Output of a DFT surrogate for possibly hypothetical materials (not calculations)

| Crystal | Functional | Remark | Valence band offset (first layer relative to the second layer) [eV] |
|---|---|---|---|
| Hg0.3125Mg0.6875Se/Zn0.0625Mg0.9375S heterojunction, coherently strained to (110)-oriented InP | ML-HSE06+SOC | this method failed a lab check | 1.05 |
| Al0.8125Ga0.1875Sb/AlAs0.25Sb0.75 on InP(001) | ML-HSE06+SOC | this method failed a lab check | 0.31 |
| AlAs0.1875P0.0625Sb0.75/In0.4375Al0.5625As0.875P0.125 heterojunction, coherently strained to (001)-oriented InP | ML-HSE06+SOC | this method failed a lab check | 0.57 |
| In0.25Ga0.75As0.6875Sb0.3125/ZnSe0.75Te0.25 on Ge(110) | ML-HSE06+SOC | this method failed a lab check | 1.09 |